Under ambient conditions, Tm₂Cd₀.₃Zn₀.₇S₄ has an ML-estimated longitudinal wave velocity of 4.72 km/s.